{"compound": "Hf3TiIn", "space_group": "Cmcm", "method": "ML-r2SCAN, quasi-harmonic to first order", "direction-averaged linear expansion coefficient αL(300 K) computed with the r2SCAN functional [ppm/K]": 8.2}
{"compound": "Li2Se2O7", "space_group": "Pnma, #62", "method": "ML-DFT-r2SCAN", "predicted bandgap energy [eV]": 4.08}
{"compound": "K2YScSnPd4S9", "space_group": "Imm2", "method": "ML-DFT-r2SCAN", "remark": "without LO-TO splitting", "highest optical phonon frequency at Γ [cm-1]": 395}
{"compound": "ordered Sn0.5Ge1.5S3", "space_group": "P2_1, #4", "system": "Sn-on-Ge antisite defect (SnGe)", "method": "ML-r2SCAN with HSE06 band edges", "remark": "further charges may be stable", "ε(0/-) − Ev [eV]": 1.93}
{"compound": "Ni2CoBr6", "space_group": "C2/m, #12", "method": "ML-r2SCAN+U+rVV10", "electron effective mass [mₑ]": 7.9}
{"compound": "LaMgZn2Bi2Pd3", "space_group": "C2/m, #12", "method": "ML-DFT-r2SCAN", "bulk modulus K [GPa]": 80}
{"compound": "Ag3Te2S4", "space_group": "C2/m, #12", "method": "ML-r2SCAN+rVV10", "plasma frequency [eV]": 2.63}
{"compound": "CsBeAs", "space_group": "C2/m, #12", "system": "vacancy on the Be sublattice (VBe), in the growth that favours it most", "method": "ML-r2SCAN with HSE06 band edges", "remark": "further charges may be stable", "midgap formation energy [eV]": 0.73}
{"compound": "Li2CdSiTe2Se2", "space_group": "C2, #5", "system": "(001) facet, from the bulk band edges", "method": "ML-r2SCAN+rVV10", "VBM depth below vacuum [eV]": 5.67}
{"compound": "Na2S", "space_group": "Fm-3m, #225", "system": "Ce substitutional on Na (CeNa)", "method": "ML-DFT-HSE06", "remark": "further charges may be stable", "ε(+/0) − Ev [eV]": 3.37}
{"compound": "ordered Hf0.25Zr0.75Cu", "space_group": "P4mm, #99", "method": "ML-DFT-r2SCAN", "plasma frequency [eV]": 3.32}
{"compound": "NdScB2N4", "space_group": "R32, #155", "system": "(01-12) facet", "method": "ML-DFT-r2SCAN", "remark": "4f levels left out", "VBM depth below vacuum [eV]": 3.50}
{"compound": "melt-quenched amorphous silicon germanium magnesium oxide (Ge/(Si+Ge+Mg) = 0.32, Mg/(Si+Ge+Mg) = 0.08)", "method": "ML-r2SCAN with HSE06's shift", "remark": "a learned potential made the glass; this method failed a lab check", "predicted Tauc gap energy ET [eV]": 5.48}
{"compound": "Cu4SiP", "space_group": "Pnma, #62", "system": "(011) facet", "method": "ML-DFT-r2SCAN", "surface energy γ [J m⁻²]": 0.87}
{"compound": "FeHfO4", "space_group": "P2_1/c, #14", "system": "(001) facet", "method": "ML-DFT-r2SCAN", "VBM depth below vacuum [eV]": 6.93}
{"compound": "MgBeSn2As4", "space_group": "I-4, #82", "method": "ML-r2SCAN+rVV10", "modulus of rigidity [GPa]": 33.6}